MnPt$_9$Ir$_2$ in P4/mmm; ML-r2SCAN; max. atomic-sphere spin moment m$_s$ 4.14 μ_B
LaCoBC in P4/nmm; ML-r2SCAN; interband part of Im ε(ω) at a photon energy of 2 eV 17.0
MnGeO$_4$ in P4/m, calculated at 300 K; ML-r2SCAN; median relaxation time τ of the heat carriers 21.2 ps
strontium titanate (110) covered by vanadium nitride (100); ML-r2SCAN+rVV10; shortest interatomic distance across the interface 1.93 Å